Rough figures, taken from calculations and perturbed at random

monoclinic HfO2, Mg substituting for Hf next to Si in place of one Hf atom | approximate HSE06 (remark: some electrons of Mg_Hf–Si_Hf(-4) may be the host's own; Mg_Hf–Si_Hf(-4) may not be converged; some electrons of Si_Hf(-2) may be the host's own) | fixed-charge binding energy (q = -4): -0.62 eV
4H-SiC, C at an interstitial site directly beside B at a site normally held by Si | approximate HSE06 | ε(0/-1) referenced to the valence band edge: 2.37 eV
wurtzite GaN, Fe at a site normally held by Ga next to substitutional Li on the Ga site | approximate HSE06 | binding energy, neutral complex from neutral partners: 0.86 eV